* AlF3 [#227]: ML-HSE06 optical permittivity ε_opt 1.9
* metastrengite (FePO4·2H2O): ML-HSE06 optical permittivity ε_opt 2.9